Rough figures, taken from calculations and perturbed at random

crystal  symmetry  system  method  remark  result
HfO2  P21/c  Ta migration by the interstitial mechanism, monoclinic, charge +2, unpaired electrons: 1  approximate DFT (r2SCAN)  -  energy barrier for migration along [1 0 1] 2.47 eV
wurtzite zinc oxide  No. 186  tin-for-zinc substitution neighboring a tin-for-zinc substitution  approximate hybrid DFT (HSE06)  -  pairing energy (positive = bound) for neutral defects 0.06 eV
low quartz (silica)  -  zirconium-for-silicon substitution neighboring a gallium-for-silicon substitution  approximate hybrid DFT (HSE06)  -  pairing energy (positive = bound) for (Ga_{Si}–Zr_{Si})⁰ from Ga_{Si}⁰ + Zr_{Si}⁰ -0.14 eV
cubic scandium oxide  -  nitrogen-for-oxygen substitution neighboring a nitrogen-for-oxygen substitution  approximate hybrid DFT (HSE06)  -  E(1+/2−) - E_VBM 2.59 eV
monoclinic zirconia  -  vacant oxygen site neighboring a carbon-for-oxygen substitution  approximate hybrid DFT (HSE06)  C_O–v_O(+6) may not be converged  E_CBM - E(6+/0) 2.35 eV
cubic aluminum arsenide  -  vacant aluminum site neighboring a beryllium-for-aluminum substitution  approximate hybrid DFT (HSE06)  Be_Al–v_Al can rearrange into a lower defect  E(2−/3−) - E_VBM 1.65 eV
germanium-I  -  fluorine interstitial neighboring a lattice vacancy  approximate hybrid DFT (HSE06)  -  E(1+/0) - E_VBM 0.15 eV
InGaZnO4  P2/m  N on O's site next to a vacancy of Zn, an ordered alloy  approximate hybrid DFT (HSE06)  the host may rearrange around N_O–v_Zn(+1); N_O–v_Zn can rearrange into a lower defect  E(1+/2−) - E_VBM 2.37 eV